Machine-learning estimates, not calculations

{"compound": "rutile GeO2", "space_group": "P42/mnm", "system": "Lu on Ge's site next to interstitial Mn", "method": "ML-HSE", "remark": "shallow levels aren't counted", "(2+/3+) CTL above the VBM [eV]": 0.6}
{"compound": "beta-Ga2O3", "space_group": "C2/m", "system": "Ag on Ga's site next to interstitial O", "method": "surrogate HSE", "remark": "shallow levels aren't counted", "(1+/2+) CTL above the VBM [eV]": 0.5}